| crystal | space group | method | plasma frequency [eV] |
|---|---|---|---|
| rhombohedral Ca$_2$NiIr intermetallic | R3m | ML-r2SCAN+rVV10 | 3.13 |
| Ti6IrZn5 | Cmmm | ML-DFT-r2SCAN | 2.00 |
| tetragonal AgCrIr$_4$Sc$_4$Ti | P$\bar{4}$m2 | ML-DFT-r2SCAN | 2.89 |
| orthorhombic ScMgGa$_3$ intermetallic | Pmm2 | ML-DFT-r2SCAN | 4.90 |
| LaRh2Zn4 | P42/mnm | ML-DFT-r2SCAN | 4.55 |
| orthorhombic Y$_3$Ni$_4$Sn$_4$ intermetallic | Immm | ML-DFT-r2SCAN | 3.23 |
| Sc2Ga | Pnma | ML-DFT-r2SCAN | 2.01 |
| tetragonal calcium aluminum silicide CaAl$_2$Si$_2$ | I4/mmm | ML-DFT-r2SCAN | 3.83 |
| cubic MnAuZnGa intermetallic | F$\bar{4}$3m | ML-DFT-r2SCAN | 6.65 |
| cubic ScZrPdIr intermetallic | F$\bar{4}$3m | ML-DFT-r2SCAN | 5.39 |
| tetragonal magnesium palladium copper germanide MgPdCuGe$_2$ | I$\bar{4}$m2 | ML-DFT-r2SCAN | 5.88 |
| hexagonal Tl$_2$Pd$_3$Ti intermetallic | P6$_3$/mmc | ML-DFT-r2SCAN | 3.20 |